Machine-learning estimates, not calculations

Task: estimate the ML-predicted r²SCAN+rVV10 result for cubic KZnF3(110) on a tetragonal CuInS2(101) substrate.
Answer: work of separation 0.7 J/m²